An antimony atom occupying a selenium lattice site (Sb_Se) in tin diselenide (P2_1/c) (in the growth that favours it most) was studied in ML-r2SCAN+rVV10 with HSE06 band edges (remark: further charges may be stable), where its ΔHf (EF = E_VBM + Eg/2) equals 1.1 eV.
Within ML-r2SCAN with HSE06 band edges, Al vacancy in CuAlS2 (R3m) (in the growth that favours it most) (remark: further charges may be stable) is found to have a ΔHf (EF = E_VBM + Eg/2) of 0.1 eV.
Within ML-r2SCAN with HSE06 band edges, Dy on Ca's site in CaZrO3 (Pnma) (in the growth that favours it most) (remark: further charges may be stable) is found to have a ΔHf (EF = E_VBM + Eg/2) of -1.8 eV.
Within an ML model of the study of a defect (r2SCAN, against HSE06's band edges), an oxygen-site vacancy (V_O) in Y3LaO6 (R-3) (remark: further charges may be stable) is found to have a defect formation enthalpy at mid-gap EF under the growth conditions most favourable to the defect of -0.8 eV.